| Compound | Functional | Remark | Result |
|---|---|---|---|
| a-Sc0.6Y0.4O1.5 in contact with single-layer molybdenum disulfide | ML-r²SCAN with hybrid band edges | a learned potential made the glass; this method failed a lab check | conduction-band offset ΔE_c (Sc0.6Y0.4O1.5 relative to MoS2) 3.2 eV |
| a-HfMgO3 in contact with SiGe3 | ML-r²SCAN with hybrid band edges | a learned potential made the glass; this method failed a lab check | conduction-band offset ΔE_c (HfMgO3 relative to SiGe3) 2.5 eV |